Values estimated by a neural network for known or invented materials.

[ML-r2SCAN+rVV10] NiCl2(0001) on a PdCoO2(01-12) substrate, lattice match 2 (remark: this method failed a lab check): work of separation = 0.42 J/m²
[ML-r2SCAN+rVV10] Sn(101) on a Cu(110) substrate (remark: this method failed a lab check): work of separation = 2.30 J/m²
[ML-r2SCAN+rVV10] F-43m TiCoSb(100) on P-3m1 MgAl2C2(0001) (remark: this method failed a lab check): work of separation = 1.77 J/m²
[ML-r2SCAN+rVV10] ScGe(001) on a SrHCl(001) substrate (remark: this method failed a lab check): work of separation = 0.42 J/m²
[ML-r2SCAN+rVV10] NbAu2(10-10) on an InAs(110) substrate (remark: this method failed a lab check): work of separation = 2.49 J/m²
[ML-r2SCAN+rVV10] LaRh(010) on an IPt(10-11) (P6_3/mmc) substrate (remark: this method failed a lab check): work of separation = 2.05 J/m²
[ML-r2SCAN+rVV10] P3121 IrGe4(0001) on Pnma Ru4Si3(001) (remark: this method failed a lab check): work of separation = 3.14 J/m²
[ML-r2SCAN+rVV10] YNbO4(010) on a Te3SeO8(001) substrate (remark: this method failed a lab check): work of separation = 0.57 J/m²